Crystal, Symmetry, Method, Remark, Result
tetragonal Gd9Al3Ga12Co10, P-4n2, ML-r2SCAN, -, formation energy -0.4 eV per atom
"P63/mmc Ti2AlC(0001) on P42/mnm SnO2(110), fit 2", -, ML-r²SCAN+rVV10, this method failed a lab check, separation work 4.5 J/m^2
orthorhombic NbCu7NiSnO12, Pmma, ML-HSE06, -, predicted E_gap 1.6 eV
rhombohedral RbSc2NbO6, R-3, ML-PBE0, without LO-TO splitting, highest-frequency Γ mode without LO–TO splitting 740 cm^-1